Estimated by a model fitted to DFT

Within ML-predicted r²SCAN+rVV10, the cubic ZrIr3(110)/cubic GaP(100) interface (remark: this method failed a lab check: work of separation) is found to have a work of interfacial separation of 3.9 J m-2. the cubic FeCo(110)/MgCu2-type YNi2(100) interface was studied in ML-predicted r²SCAN+rVV10, where its work of interfacial separation equals 3.7 J m-2. Within ML-predicted r²SCAN+rVV10, the antifluorite Rh2P(100)/orthorhombic Pd7Se4(010) interface is found to have a work of interfacial separation of 2.7 J m-2. Ag(001) on Sc-ended ScB2(0001) (aluminium diboride structure) was studied in ML-predicted r²SCAN+rVV10 (remark: this method has passed no lab check, and failed one on pairs that react), where its work of separation (WoS) equals 2.8 J m-2.